{"formula": "NbS on CdSe(000-1)", "xc": "ML-r²SCAN with HSE06 band edges", "remark": "this method failed a lab check", "electron injection barrier [eV]": 0.2}